ML-HSE06 gives ScZn6GaTe4S5 in #82 an optical dielectric constant of 6.28. ML-HSE06 predicts that GaVO4 in I41/amd has an optical dielectric constant of 4.32. ML-HSE06 gives Ca2BeV3H3O12 in #1 an optical dielectric constant of 3.20. ML-HSE06 gives GaBiP2O8 in #33 an optical dielectric constant of 3.17. ML-r2SCAN gives Ag2Ga2TeO3 in #5 an electronic dielectric permittivity ε_el (r2SCAN meta-GGA) of 6.33. ML-HSE06 predicts that Ba3In2O5Te in P4/mmm has an optical dielectric constant of 4.86. ML-HSE06 predicts that hafnium vanadate in #15 has an optical dielectric constant of 3.90. ML-HSE06 predicts that calcium disulphide in #15 has an optical dielectric constant of 5.18. ML-HSE06 predicts that CaMnZnBiAs in Pc has an optical dielectric constant of 13.5. ML-r2SCAN predicts that InBi3O6 in Ia-3 has an electronic dielectric permittivity ε_el (r2SCAN meta-GGA) of 5.52. ML-HSE06 predicts that zircon-type ErAsO4 has an optical dielectric constant of 3.23. ML-r2SCAN gives Sr3CaMoW3O16 in #1 an optical dielectric constant of 3.45. ML-r²SCAN and HSE06 gives Ag2Cr2O7 in C2/m an optical dielectric constant of 5.25. ML-HSE06 gives SrCaFeS4 in #2 an optical dielectric constant of 6.48. ML-HSE06 gives TlLaW2O8 in #12 an optical dielectric constant of 4.13. ML-r2SCAN gives holmium oxysulfide in #164 an optical dielectric constant of 4.72. ML-r2SCAN gives Cu2Ti3U2O12 in #2 an electronic dielectric permittivity ε_el (r2SCAN meta-GGA) of 6.89. ML-HSE06, on the structure from r²SCAN+U gives Mg2Nb2CuS8O9 in P21/c an optical dielectric constant of 4.09. ML-r2SCAN gives Bi4Te3S3 in P213 an optical dielectric constant of 17.2. ML-r2SCAN predicts that Mn3Ca4SnTe8 in #147 has an optical dielectric constant of 8.1. ML-HSE06 gives ScAsO3 in #160 an optical dielectric constant of 3.47. ML-r2SCAN predicts that Ba2CaP2 in #14 has an electronic dielectric permittivity ε_el (r2SCAN meta-GGA) of 6.61. ML-r²SCAN and r²SCAN+rVV10 gives RbBaAsS4 in #11 an optical dielectric constant of 4.06. ML-r2SCAN gives calcium titanium trioxide in #62 an electronic dielectric permittivity ε_el (r2SCAN meta-GGA) of 5.57. ML-r2SCAN predicts that SrHg3Ti4O12 in R3 has an electronic dielectric permittivity ε_el (r2SCAN meta-GGA) of 6.82. ML-r2SCAN gives Ti2Co2AlSb in #122 an optical dielectric constant of 21.7. ML-r2SCAN gives Ba2SnGeS4 in R3 an electronic dielectric permittivity ε_el (r2SCAN meta-GGA) of 6.16. ML-r2SCAN predicts that SrFeSbO5 in C2/m has an optical dielectric constant of 3.87. ML-r2SCAN gives K4ZnAs2 in #166 an electronic dielectric permittivity ε_el (r2SCAN meta-GGA) of 4.48. ML-r²SCAN and r²SCAN+rVV10 gives Mn3Se2S in #166 an optical dielectric constant of 8.6. ML-r2SCAN predicts that Na4B2O5 in #15 has an electronic dielectric permittivity ε_el (r2SCAN meta-GGA) of 2.33. ML-HSE06 predicts that tin difluoride in #15 has an optical dielectric constant of 3.29.